Machine-learning estimates, not calculations

wurtzite GaN (space group P63mc), Cd_Ga-Cr_i pair by estimated HSE06 (remark: shallow levels aren't counted) => position of the +2/+1 level above the VBM 1.14 eV
polar orthorhombic HfO2, Ta_Hf-N_i complex by surrogate HSE06 (remark: shallow levels aren't counted) => -3/-4 level, VBM-referenced 5.47 eV